Read every value below as a machine-learned estimate of what the stated method would give, not as a calculation or measurement. Some random noise has been added.

Based on ML-predicted DFT-HSE06, the binding energy (positive if they attract) (between neutral defects) for an O interstitial neighboring a Zr interstitial in zinc-blende Si₀.₅Ge₀.₅ (alloy in an ordered configuration) is estimated at about 0.5 eV.
ML-predicted DFT-HSE06 pairing energy for neutral defects (> 0 is attractive) for a defect pair of a substitutional Co impurity and a substitutional N impurity in diamond-cubic Ge (Fd-3m): 1.6 eV.
Based on ML-predicted DFT-HSE06, the interstitial trapping energy (energy before capture minus energy after, neutral charge states throughout) for Mo at an interstitial site bound to a vacancy whose nearest neighbours include one B in diamond-cubic germanium is estimated at 4.4 eV.
Next is a defect pair of an Al atom occupying a Ge lattice site and a vanadium atom occupying a Ge lattice site in zinc-blende Si₀.₅Ge₀.₅ (ordered alloy), where ML-predicted DFT-HSE06 puts the pair binding energy (neutral defects, energy cost of separating the pair) at 0.65 eV.
Here the binding energy (positive if they attract) (between neutral defects) for Ag on Ge's site next to Pd on Ge's site in zinc-blende SiGe (F-43m, an ordered alloy) is given by ML-predicted DFT-HSE06 as about 0.04 eV.
The entry for a P atom occupying a Si lattice site adjacent to an interstitial N atom in zinc blende Si0.5Ge0.5 (an ordered alloy) records the ML-predicted DFT-HSE06 binding energy E_b (neutral defects, positive if bound) as 1.3 eV.
For the interstitial binding energy (relative to the existing neutral cluster and a distant neutral interstitial, positive if bound) for one F atom in an interstitial position trapped by a vacancy decorated with two Sb on adjacent substitutional sites in Si, the ML-predicted DFT-HSE06 value is 2.76 eV.
